Rough figures, taken from calculations and perturbed at random

At the approximate HSE06 level, Ba on Hf's site next to a vacancy of O in baddeleyite-type HfO2 shows a 0/-1 ionization level above the VBM of 4.27 eV.

According to approximate HSE06, the Be_Si-Ti_Si complex in 4H-SiC in P63mc has a ε(-1/-2) − E_V of 1.53 eV.

At the approximate HSE06 level, the first-neighbour pair formed by one S atom in place of a host O atom and Na substituting for Zn in wurtzite ZnO in P63mc (remark: Na_Zn–S_O(+5) can rearrange into a lower defect; the host may rearrange around Na_Zn–S_O(+5); Na_Zn–S_O(+5) may not be converged) shows a +5/+3 level relative to the VBM of 0.43 eV.

According to approximate HSE06, the Al_Sn-Sb_Sn complex in tetragonal rutile SnO2 has a (+1/0) level measured from the valence band maximum of 0.21 eV.

According to approximate HSE06, a nearest-neighbor pair of Zn substituting for Al and substitutional C on the O sublattice in α-Al2O3 has a E(+1/-1) − E_VBM of 3.45 eV.

At the approximate HSE06 level, the nearest-neighbour configuration of substitutional N on the O site and Sc occupying one Zr site in monoclinic ZrO2 in P21/c shows a transition level above valence band (+2/+1) of 1.7 eV.

According to approximate HSE06, P at a site normally held by C directly beside substitutional Si on the C site in diamond (remark: the host may rearrange around P_C–Si_C(-3)) has a thermodynamic -1/-3 level above the valence band of 4.54 eV.

According to approximate HSE06, a nearest-neighbor pair of a zinc atom occupying a gallium site and zinc at a gallium site in crystalline InGaZnO4, with Ga and Zn ordered in rows has a thermodynamic charge transition level (0/-1) from the valence band of 0.74 eV.

At the approximate HSE06 level, a nearest-neighbor pair of a Si atom occupying an Al site and S on the N site in wurtzite AlN (remark: at or just beyond a band edge in HSE06) shows a 0/-2 ionization level above the VBM of 6 eV.

According to approximate HSE06, a V_O vacancy beside a fluorine atom occupying an oxygen site in rutile TiO2 (remark: sensitive to the host's soft mode) has a position of the +1/0 level above the VBM of 3.28 eV.

At the approximate HSE06 level, the B_Si-Ti_Hf complex in hafnon, HfSiO4 (remark: the host may rearrange around B_Si–Ti_Hf(+1); the host may rearrange around B_Si–Ti_Hf(+2)) shows an energy of the +2/+1 transition above the valence band top of -0.06 eV.

According to approximate HSE06, Ge substituting for Ga immediately neighbouring F on the O sublattice in monoclinic Ga2O3 has a transition level above valence band (+2/0) of 3.74 eV.

At the approximate HSE06 level, a complex of a nitrogen atom occupying a phosphorus site and nitrogen in place of one phosphorus atom in zinc-blende GaP in F-43m (remark: at or just beyond a band edge in HSE06) shows a thermodynamic charge transition level (-1/-2) from the valence band of 2.54 eV.

At the approximate HSE06 level, one N atom in place of a host O atom as a nearest neighbour of the F-on-O substitution in rutile GeO2 in P42/mnm (remark: F_O–N_O(+4) may not be converged) shows a location of ε(+4/+1) above the valence band edge of 0.19 eV.

According to approximate HSE06, the Si_Ga substitutional defect directly beside one Mn atom in place of a host Ga atom in α-GaN has a +2/+1 level relative to the VBM of 0.21 eV.

At the approximate HSE06 level, the Be_Al-C_As pair in zinc-blende AlAs (remark: Be_Al–C_As(0) may not be converged) shows a (0/-1) level measured from the valence band maximum of -0.34 eV.

According to approximate HSE06, the 1NN complex of Ag on the Cd sublattice with As substituting for Te in sphalerite-type CdTe (remark: the host may rearrange around Ag_Cd–As_Te(0)) has a E(+2/0) − E_VBM of 0.24 eV.

According to approximate HSE06, C substituting for O paired with substitutional Y on the Hf sublattice in HfZrO4 in Pc (an ordered alloy) (remark: the host may rearrange around C_O–Y_Hf(+3)) has a (+3/+1) level measured from the valence band maximum of 3.01 eV.

At the approximate HSE06 level, a nearest-neighbor pair of antimony substituting for germanium and arsenic substituting for germanium in germanium shows a thermodynamic charge transition level (+2/0) from the valence band of 0.2 eV.

According to approximate HSE06, a nearest-neighbor pair of a missing tungsten atom and a vacant tungsten site in 2H-WSe2 (remark: the host may rearrange around v_W–v_W(-1)) has a transition level above valence band (0/-1) of 0.51 eV.

According to approximate HSE06, Si on Al's site next to a vacancy of La in rhombohedral LaAlO3 in R-3c has a E(-1/-2) − E_VBM of 0.42 eV.

At the approximate HSE06 level, the nearest-neighbour configuration of the O interstitial and one Ge atom in place of a host La atom in hexagonal La2O3 in P-3m1 (remark: the host may rearrange around Ge_La–O_i(-3); some electrons of Ge_La–O_i(-5) may be the host's own; the host may rearrange around Ge_La–O_i(-5)) shows a (-3/-5) level measured from the valence band maximum of 4.84 eV.

According to approximate HSE06, a complex of substitutional As on the Ga sublattice and a Be atom occupying a Ga site in zinc-blende GaAs in F-43m has a +1/0 thermodynamic level (from VBM) of 1.06 eV.

At the approximate HSE06 level, the S_Si substitutional defect with S substituting for Si as its nearest neighbour in silicon shows a position of the +1/0 level above the VBM of 1.37 eV.